- (0 0 1) orthorhombic cobalt gallate surface in Imma: ML-r2SCAN+U E_vac − E_VBM 7.50 eV
- Nb5SbO15 in Cm: ML-r2SCAN+rVV10 K_0 159 GPa
- orthorhombic IrSn7NiCu9 in Cmmm: ML-r²SCAN enthalpy of formation -0.01 eV/atom
- Te2Se in P63mc, neutral Te vacancy, Te-rich: ML-r2SCAN+rVV10 E_form 0.93 eV